Values estimated by a neural network for materials that may not exist.

LaPt2 in contact with InP(110) was studied in ML-r²SCAN, where its interfacial energy per unit area (γ_int) equals 0.12 J m⁻².
A (113) slab of tetragonal Mo2 Re1 Si1 (P42/mmc) was studied in ML-r²SCAN, where its work function equals 4.45 eV.
Within ML-r²SCAN, a-Zr21.5In8Sn5.2O65.3 (remark: a learned potential made the glass) is found to have a DC dielectric constant of 20.1.
Within ML-HSE06, monoclinic As5 H4 N2 Y6 (C2/m) is found to have a predicted band gap Eg of 0.00 eV.
Within ML-HSE06, tetragonal Bi2 In5 Te1 (I4/mcm) is found to have a predicted band gap Eg of 0.00 eV.
A (100) slab of cubic As4 Ge1 S8 (F-43m) (from the bulk band edges) was studied in ML-r²SCAN, where its ionization energy equals 5.48 eV.
Within ML-r²SCAN+rVV10, monoclinic Nb2Se(001) with a cubic Gd2O3(110) overlayer (remark: this method failed a lab check) is found to have a work of separation per unit area of 1.13 J m⁻².
SiTeS (Pmmn) was studied in ML-HSE06, where its predicted band gap Eg equals 0.09 eV.
tetragonal Al4 Co4 Fe3 Ni3 (I41md) was studied in ML-r²SCAN, where its predicted band gap Eg equals 0.00 eV.
rhombohedral Br6 Cs2 Na1 Sc1 (R-3m) was studied in ML-HSE06, where its predicted band gap Eg equals 4.46 eV.
Within an ML model of a dielectric-dependent hybrid+SOC, the Ba0.5Pb0.5HfO3/Sr0.5Pb0.5SnO3 interface on a (001) YInO3 substrate (remark: this method failed a lab check) is found to have a VBO (first layer relative to the second layer) of 0.09 eV.
Within ML-r²SCAN, orthorhombic O3 Te1 (Pnna) (remark: without LO-TO splitting) is found to have a top zone-centre optical mode of 851 cm⁻¹.
Within ML-HSE06, an O-on-Cd antisite defect in tetragonal ordered Zn0.25Cd0.75O (I-42m) (remark: further charges may be stable) is found to have a charge-state transition level (+1/0) referenced to the VBM of 0.76 eV.
a-Al15.7Zr12.9Ta6.3O65.1 was studied in ML-r²SCAN (remark: a learned potential made the glass), where its DC dielectric constant equals 16.0.
Within ML-r²SCAN, Cu3Se2 in contact with CdSe(0001) is found to have an interfacial energy per unit area (γ_int) of 0.33 J m⁻².
A (312) slab of cubic Co2 Fe18 Mn3 Si5 Ta2 (Pm-3) was studied in ML-r²SCAN, where its surface energy σ equals 2.39 J m⁻².
Within ML-r²SCAN, the a-ZrO2/crystalline Ti3YN4 interface (remark: a learned potential made the glass; this method failed a lab check) is found to have an effective work function of the metal on the dielectric of 3.57 eV.
Hf3Ta4Ti4Ge3C9 (P-4m2) was studied in ML-r²SCAN, where its plasma energy ħω_p equals 3.46 eV.
HfOs in contact with Cd2SeTe(110) was studied in ML-r²SCAN, where its interfacial energy per unit area (γ_int) equals 0.73 J m⁻².
A (001) slab of tetragonal Hf2 O7 Y2 (P43212) was studied in ML-r²SCAN+rVV10, where its ionization energy equals 5.78 eV.
rhombohedral oxyfluoride-type YOF(0001) with an Y(0001) overlayer was studied in ML-r²SCAN+rVV10 (remark: this method failed a lab check), where its interface separation energy equals 0.78 J m⁻².
cubic As2 C1 W4 (Fm-3m) was studied in ML-r²SCAN, where its ΔEf equals 0.19 eV per atom.
The (100) surface of GaAl2P3 (Imm2) was studied in ML-r²SCAN+rVV10, where its ionization energy equals 5.91 eV.
Tm-site Zr in orthorhombic B5 O12 Tm3 (Pmna) was studied in ML-DD-RSH-CAM (remark: further charges may be stable; 4f levels left out), where its charge-state transition level (+1/0) referenced to the VBM equals 6.00 eV.
A (110) slab of cubic Cl1 Pa2 Pb1 Se3 (Pa-3) was studied in ML-RPBE, where its CO adsorption energy (RPBE) equals -0.87 eV.
molybdenum-nickel metallic glass (59 at.% Mo and 41 at.% Ni, density 2.982 g/cm³) was studied in ML-r²SCAN+rVV10 (remark: a learned potential made the glass), where its formation energy per atom equals 0.40 eV per atom.
Within ML-r²SCAN with HSE06 band edges, Cd-site Ga in thortveitite-type Cd2V2O7 (remark: further charges may be stable) is found to have a charge-state transition level (+1/0) referenced to the VBM of 3.17 eV.
S-site N in triclinic In2 S2 Se2 Zn1 (P1) was studied in ML-HSE06 (remark: further charges may be stable), where its acceptor ionization energy (0/-1) equals 1.14 eV.
monoclinic Li1 Na3 O6 Ti2 (C2/m) was studied in ML-HSE06, where its predicted band gap Eg equals 4.87 eV.
Within ML-r²SCAN+rVV10, a (111) slab of monoclinic La4 S1 Se1 Te2 (P2/m) is found to have a work function of 2.64 eV.
Within ML-HSE06, trigonal Li7 Nb5 O30 Ti7 (P3) is found to have a predicted band gap Eg of 4.21 eV.
tetragonal Au3 Fe1 Ti8 (P4/mmm) was studied in ML-r²SCAN, where its predicted band gap Eg equals 0.00 eV.